Surrogate-model predictions for known or invented materials (not simulated directly)

Calculations on Ge on B's site in B [R-3m] with ML-HSE06 (remark: further charges may be stable) yield a (1+/0) level relative to the valence band maximum of 1.3 eV.

With ML-HSE06, we obtain for the S_N defect in Tb3ONSe2 [C2/m] (remark: further charges may be stable; 4f levels left out) a (1+/0) level relative to the valence band maximum of 2.9 eV.

With ML-DD-RSH-CAM, we obtain for N vacancy in Mg2TaN3 [Cmc21] (remark: further charges may be stable) a (1+/0) level relative to the valence band maximum of 3.6 eV.

Calculations on the Si_N defect in WO3(N2O4) [P21] with ML-HSE06 (remark: further charges may be stable) yield a (1+/0) level relative to the valence band maximum of 1.6 eV.

Calculations on the Cl_S defect in Bi2S3 [Pnma] with ML-r2SCAN+rVV10 with HSE06 band edges (remark: further charges may be stable) yield a (1+/0) level relative to the valence band maximum of 2.0 eV.

Calculations on the C_O defect in YSc3O6 [P21/m] with ML-r2SCAN with HSE06 band edges (remark: further charges may be stable) yield a (1+/0) level relative to the valence band maximum of 2.6 eV.

Calculations on the Ga_Ge defect in Cu2CdGeTe3S [Cm] with ML-HSE06 (remark: further charges may be stable) yield a (1+/0) level relative to the valence band maximum of 0.0 eV.

With ML-HSE06, we obtain for the Te_As defect in Be2Ge2As3P [C2] (remark: further charges may be stable) a (1+/0) level relative to the valence band maximum of 1.3 eV.

With ML-HSE06, we obtain for the Ga_Zn defect in zinc-blende ZnTe (remark: further charges may be stable) a (1+/0) level relative to the valence band maximum of 2.0 eV.

With ML-DD-RSH-CAM, we obtain for the V_F defect in CsGaOF2 [Pbcm] (remark: further charges may be stable) a (1+/0) level relative to the valence band maximum of 6.6 eV.

With ML-HSE06, we obtain for the Se_Cd defect in CdSeGaP [Cc] (remark: further charges may be stable) a (1+/0) level relative to the valence band maximum of 0.5 eV.

With ML-r2SCAN with HSE06 band edges, we obtain for the Au_O defect in Mg3TiO5 [P3] (remark: further charges may be stable) a (1+/0) level relative to the valence band maximum of 3.1 eV.

With ML-DD-RSH-CAM, we obtain for the V_As defect in CaMg3SnAs4 [I4/mmm] (remark: further charges may be stable) a (1+/0) level relative to the valence band maximum of 1.0 eV.

Calculations on Fe on Si's site in SiGeO4 [Cmmm] with ML-HSE06 (remark: further charges may be stable) yield a (1+/0) level relative to the valence band maximum of 0.3 eV.

With ML-HSE06, we obtain for the V_S defect in ScInHfS5 [I41/amd] (remark: further charges may be stable) a (1+/0) level relative to the valence band maximum of 1.8 eV.

With ML-r2SCAN with HSE06 band edges, we obtain for the V_O defect in SrCa2Ga2Si2O10 [P-1] (remark: further charges may be stable) a (1+/0) level relative to the valence band maximum of 2.9 eV.